Learned estimates of DFT results for possibly hypothetical materials (not simulated directly):

ML-GW (G₀W₀@r²SCAN) run on Sr2AlNbO6 (space group Ima2) finished: estimated electronic band gap = 4.83 eV
ML-HSE06 hybrid DFT run on Sc5NRh4 (space group I4/m) finished: estimated electronic band gap = 0.00 eV
ML-HSE06 hybrid DFT run on Cr4Ge3 (space group I-43d) finished: estimated electronic band gap = 0.00 eV
ML-HSE06 hybrid DFT run on Sn2Ni4AsP3 (space group P-4m2) finished: estimated electronic band gap = 0.00 eV
ML-HSE06 hybrid DFT run on NaAgTe2 (space group Pna21) finished: estimated electronic band gap = 1.19 eV
ML-HSE06 hybrid DFT run on FeGeO2(OH)2 (space group R3m) finished: estimated electronic band gap = 2.38 eV
ML-HSE06 hybrid DFT run on Gd2H2I3Br (space group P3m1) finished: estimated electronic band gap = 3.70 eV
ML-HSE06 hybrid DFT run on C14H14BrP (space group P-1) finished: estimated electronic band gap = 4.33 eV
ML-HSE06 hybrid DFT run on P2AgZrS5 (space group Cmc21) finished: estimated electronic band gap = 0.24 eV
ML-HSE06 hybrid DFT run on FrK4H5 (space group C2/m) finished: estimated electronic band gap = 3.84 eV
ML-HSE06 hybrid DFT run on RaGa(BO3)F2 (space group P63/m) finished: estimated electronic band gap = 7.00 eV
ML-HSE06 hybrid DFT run on Ca2CoMo2O7 (space group P-421m) finished: estimated electronic band gap = 1.32 eV
ML-HSE06 hybrid DFT run on Sr3Zr2B6PbO17 (space group C2) finished: estimated electronic band gap = 5.57 eV
ML-HSE06 hybrid DFT run on Ca3YP3 (space group P21/c) finished: estimated electronic band gap = 1.78 eV
ML-HSE06 hybrid DFT run on SrMnCr(PO4)2 (space group P-1) finished: estimated electronic band gap = 3.93 eV
an ML model of an optimally tuned hybrid with spin-orbit coupling run on SrCaO(O2) (space group P4/nmm) finished: estimated electronic band gap = 6.04 eV
ML-HSE06 hybrid DFT run on Ba2Sb3 (space group P21/c) finished: estimated electronic band gap = 0.64 eV
ML-HSE06 hybrid DFT run on Mg24Zn7MnTe32 (space group P-43m) finished: estimated electronic band gap = 2.79 eV
ML-HSE06 hybrid DFT run on Ba2Zn3CdSb2P6 (space group P21) finished: estimated electronic band gap = 1.04 eV
ML-HSE06 hybrid DFT run on YCuAsPSe6 (space group P21/m) finished: estimated electronic band gap = 1.62 eV
ML-HSE06 hybrid DFT run on Cs2Cr2USe6 (space group P-1) finished: estimated electronic band gap = 1.59 eV
ML-DD-r²SCANH with spin-orbit coupling run on TlAgPdO2 (space group P21/m) finished: estimated electronic band gap = 1.01 eV
ML-HSE06 hybrid DFT run on Ca2YbRuO6 (space group P21/c) finished: estimated electronic band gap = 2.76 eV
ML-HSE06 hybrid DFT run on PrSc15In16O48 (space group R3) (remark: 4f levels left out) finished: estimated electronic band gap = 4.78 eV
ML-HSE06 hybrid DFT run on Ca3GaSi3B2N9 (space group C2/m) finished: estimated electronic band gap = 4.29 eV
ML-DD-r²SCANH with spin-orbit coupling run on Os4(SO4)Te (space group P-1) finished: estimated electronic band gap = 0.61 eV
ML-HSE06 hybrid DFT run on C10H14F3NaO3S (space group P21) finished: estimated electronic band gap = 5.66 eV
ML-HSE06 hybrid DFT run on La2Sn2O5 (space group P-1) finished: estimated electronic band gap = 2.33 eV
ML-HSE06 hybrid DFT run on Sr5Ta2O10 (space group Cmc21) finished: estimated electronic band gap = 4.72 eV
ML-HSE06 hybrid DFT run on GaAl2GeO5N (space group Cm) finished: estimated electronic band gap = 4.53 eV
ML-HSE06 hybrid DFT run on Gd6Sc12Mn3Co4Ge30 (space group I4/m) finished: estimated electronic band gap = 0.00 eV
ML-HSE06 hybrid DFT run on Ga2Te5 (space group Cmc21) finished: estimated electronic band gap = 1.24 eV